These calculated values have been blurred a little, so none is exact.

If you need the binding energy of the complex (O(F)[-] + V(F)[0] -> (O(F)-V(F))[-], positive if bound) for the O–vacancy complex (O(F)–V(F)) in fluorite CaF2, approximate HSE06 gives 0.22 eV.
The approximate r2SCAN result for the Em (3D, upper bound) of Sn migration by the vacancy mechanism in HfO2 (P21/c, monoclinic, on Hf's site, paired with a vacancy of Hf, charge -4) is about 3.79 eV.
Our approximate r2SCAN estimate of the [0 1 0] migration barrier for diffusion of interstitial Pd in YF3 (No. 62, orthorhombic, q = +2, unpaired electrons: 2) (remark: If the spin changes on the way, to 0 unpaired electrons, the barrier in HSE06 could be as low as 1.63 eV) is 2.2 eV.
The entry for interstitial Cl at the In0.25Ga0.75N/GaN(0001) interface (incorporated dose: 2.85x10^14 at/cm2) records the approximate r2SCAN partition energy in In0.25Ga0.75N relative to GaN as about -0.8 eV.
Question: For a vacancy of Te next to a vacancy of Zn in ZnTe (F-43m) (remark: v_Te can rearrange into a lower defect), what is the binding energy of the complex (neutral pair from neutral constituents, positive if bound) in approximate HSE06? Answer: 3.56 eV.
The value we adopt for the approximate r2SCAN Em (3D, upper bound) of diffusion of interstitial Zr in HfSiO4 (No. 141, zircon-type, q = +2) is 2.4 eV.
For the Hf–P complex (Hf(Ge)–P(Ge)) in alpha-quartz GeO2 (No. 152) (remark: the host may rearrange around Hf_Ge–P_Ge(-1); the host may rearrange around P_Ge(-1)), the binding energy of the complex (Fermi level at the conduction band minimum, positive if bound) at the approximate HSE06 level of theory is about 0.26 eV.
Using approximate r2SCAN, we find that the binding energy of the complex (Se(S)[0] + W(Mo)[0] -> (Se(S)-W(Mo))[0], positive if bound) for the Se–W complex (Se(S)–W(Mo)) in molybdenite (MoS2) (No. 194) is about 0.0 eV.
The approximate HSE06 functional places the migration energy (Em) for three-dimensional transport for O migration by the vacancy mechanism in Ge (Fd-3m, diamond-cubic, on Ge's site, paired with a vacancy of Ge, charge 0) (remark: At the lowest form or the saddle a carrier is only weakly bound, and spreads over much of the supercell) at about 0.92 eV.
The value we adopt for the approximate HSE06 binding energy of the complex (neutral pair from neutral constituents, positive if bound) of the F–F complex (F(O)–F(O)) in cubic Y2O3 (No. 206) is 0.54 eV.
Note on the P–H complex (P(Si)–H(i)) in Si2N2O (No. 36): metastable E_CBM - E(0/-) with approximate HSE06 is 1.2 eV.
For the Ca–Cl complex (Ca(Ga)–Cl(O)) in β-Ga2O3 (No. 12), approximate PBE0 gives the E(+/0) - E_VBM as about 0.6 eV.
Modelling the C–Mg complex (C(Al)–Mg(Al)) in α-Al2O3 (remark: C_Al–Mg_Al(-4) has rearranged away from the named sites; the host may rearrange around C_Al–Mg_Al(-4); C_Al–Mg_Al(-4) may not be converged) with approximate r2SCAN, one finds that the metastable E(3-/4-) - E_VBM is 5.8 eV.
